Estimates for ideal, clean interfaces

{"formula": "I4/mmm In(101) on P6222 NbSi2(0001)", "xc": "ML-estimated r2SCAN+rVV10", "interface separation energy [J/m²]": 1.8}
{"formula": "orthorhombic BaBr2(001) deposited on rhombohedral NaBiO3(0001)", "xc": "ML-estimated r2SCAN+rVV10", "interface separation energy [J/m²]": 0.5}
{"formula": "tetragonal Pd4Se(110) deposited on monoclinic Ni3Sn4(100)", "xc": "ML-estimated r2SCAN+rVV10", "interface separation energy [J/m²]": 3.4}
{"formula": "orthorhombic Y4C5(010) deposited on hexagonal LaCu2(10-11)", "xc": "ML-estimated r2SCAN+rVV10", "interface separation energy [J/m²]": 2.2}